| formula | theory | remark | electron barrier [eV] |
|---|---|---|---|
| ZrMo2 in contact with c-BN(001) | ML-r2SCAN with HSE06 band edges | this method failed a lab check | 3.48 |
| WIr3 in contact with silicon(100), with Se segregated at the interface | ML-r2SCAN with HSE06 band edges | this method failed a lab check | 0.46 |
| Pd3B in contact with InGaP2(001) | ML-r2SCAN with HSE06 band edges | this method failed a lab check | 0.92 |
| SrSi on InGaAs2(001) | ML-r2SCAN with HSE06 band edges | this method failed a lab check | -0.36 |